Machine-learning estimates, not calculations

[ML-r2SCAN+rVV10] SnSe(100) [Pnma]/CaZn₂As₂(0001): work of separation = 0.52 J/m²
[ML-r2SCAN+rVV10] YAg(110)/Os(101̄1): work of separation = 3.85 J/m²
[ML-r2SCAN+rVV10] HfH₂(112)/PtCoO₂(0001): work of separation = 4.92 J/m²
[ML-r2SCAN+rVV10] I4/mmm SnF4(001) on F-43m TiNiSn(110): work of separation = 1.22 J/m²
[ML-r2SCAN+rVV10] Ti₅Al₂C₃(0001)/Sn(100): work of separation = 3.21 J/m²
[ML-r2SCAN+rVV10] Ti₅Te₄(110)/TiO₂(100) [P4₂/mnm] (remark: this method failed a lab check: work of separation): work of separation = 0.67 J/m²
[ML-r2SCAN+rVV10] PrCd(111)/SrF₂(111) (remark: this method failed a lab check: work of separation): work of separation = 0.52 J/m²
[ML-r2SCAN+rVV10] Cu₂ZnGeS₄(001)/AlSb(110): work of separation = 0.45 J/m²
[ML-r2SCAN+rVV10] Zr(101̄0)/Ge₄As₂Te₇(0001) (remark: this method failed a lab check: work of separation): work of separation = 2.72 J/m²
[ML-r2SCAN+rVV10] ZrSi(010)/Pd₇Se₄(100): work of separation = 2.61 J/m²
[ML-r2SCAN+rVV10] Pnma YFeO3(100) on F-43m ZnS(110): work of separation = 1.2 J/m²
[ML-r2SCAN+rVV10] WSi₂(110)/NaLuS₂(101̄4) (remark: this method failed a lab check: work of separation): work of separation = 1.11 J/m²
[ML-r2SCAN+rVV10] LiZnN(110)/ferroelectric orthorhombic ZrO₂(100): work of separation = 1.32 J/m²
[ML-r2SCAN+rVV10] P4/mmm FeNi(100) on I-42m Cu2ZnGeS4(110) (remark: this method failed a lab check: work of separation): work of separation = 1.9 J/m²
[ML-r2SCAN+rVV10] Au(110)/rhombohedral CuAlO₂(011̄2) (remark: this method failed a lab check: work of separation): work of separation = 1.03 J/m²
[ML-r2SCAN+rVV10] WSi₂(001)/RhSi(100): work of separation = 3.41 J/m²
[ML-r2SCAN+rVV10] P4/mmm MnPt(001) on Fm-3m LiF(100) (remark: this method failed a lab check: work of separation): work of separation = 0.75 J/m²
[ML-r2SCAN+rVV10] Mg(0001) on InTaO4(010) (wolframite structure) (remark: this method failed a lab check: a work of adhesion's change between two substrates): work of separation = 1.83 J/m²
[ML-r2SCAN+rVV10] Sn(100)/Cs₂TeBr₆(111) (remark: this method failed a lab check: work of separation): work of separation = 0.29 J/m²
[ML-r2SCAN+rVV10] Ta₂Si(112)/TeO₂(101) (remark: this method failed a lab check: work of separation): work of separation = 3.79 J/m²
[ML-r2SCAN+rVV10] Pd₄S(100)/MgCu₂(111): work of separation = 3.82 J/m²
[ML-r2SCAN+rVV10] ScB₂(0001)/SrP(101̄0) (remark: this method failed a lab check: work of separation): work of separation = 2.48 J/m²
[ML-r2SCAN+rVV10] Pca21 ZrO2(100) on F-43m BeTe(100): work of separation = 1.29 J/m²
[ML-r2SCAN+rVV10] AgIn₅Se₈(001)/KMgH₃(110): work of separation = 0.46 J/m²
[ML-r2SCAN+rVV10] Pnma PrScO3(100) on Fm-3m HfO2(110): work of separation = 1.97 J/m²
[ML-r2SCAN+rVV10] Ga(010) on V-ended V2AlC(0001) (211 MAX structure) (remark: this method has passed no lab check, and failed one on pairs that react): work of separation = 3.62 J/m²
[ML-r2SCAN+rVV10] Pd(100)/YbHg(100): work of separation = 3.77 J/m²
[ML-r2SCAN+rVV10] Al₅C₃N(0001)/ZnSnF₆(011̄2): work of separation = 0.66 J/m²
[ML-r2SCAN+rVV10] Ti(101̄1)/hexagonal NbN(101̄0): work of separation = 4.57 J/m²
[ML-r2SCAN+rVV10] Cu₃Al(001)/Ba₂ZrO₄(001) (remark: this method failed a lab check: work of separation): work of separation = 1.45 J/m²
[ML-r2SCAN+rVV10] PdCu₃(100)/Bi₂Sn₂O₇(110) (remark: this method failed a lab check: work of separation): work of separation = 0.91 J/m²
[ML-r2SCAN+rVV10] KSnAs(101̄0)/MgO(100): work of separation = 0.41 J/m²